{"formula": "amorphous Al81Ca19 oxide", "xc": "ML-r2SCAN+rVV10", "remark": "a learned potential made the glass", "density ρ [g/cm³]": 3.0}
{"formula": "crystalline NbRu gate on a-Al2O3, with 4.5 O/nm² at the interface", "xc": "ML-r²SCAN", "remark": "a learned potential made the glass; this method failed a lab check", "Φm,eff [eV]": 4.5}
{"formula": "Li2Zn4Cd4P3N3", "sg": "P-1", "xc": "ML-r2SCAN+rVV10", "remark": "without LO-TO splitting", "top zone-centre optical mode [cm-1]": 612}
{"formula": "amorphous In73Zn16Sb11 oxide", "xc": "ML-r²SCAN", "remark": "a learned potential made the glass", "low-frequency dielectric constant": 16}
{"formula": "SiSe2", "sg": "Fdd2", "case": "neutral V_Se, Se-rich", "xc": "ML-r2SCAN+rVV10", "ΔEf [eV]": 1.9}
{"formula": "SrPt(BO3)2", "sg": "Pmmn", "case": "neutral Pt vacancy, Pt-rich", "xc": "ML-r2SCAN+U", "ΔEf [eV]": 6.3}
{"formula": "Fe3Mo gate on a-ZrO2", "xc": "ML-r²SCAN", "remark": "a learned potential made the glass", "rigid work of separation [J m⁻²]": 2.6}
{"formula": "copper germanium telluride (101)/scandium arsenide (100)", "xc": "ML-r2SCAN+rVV10", "remark": "this method failed a lab check", "work of interfacial separation [J m⁻²]": 0.8}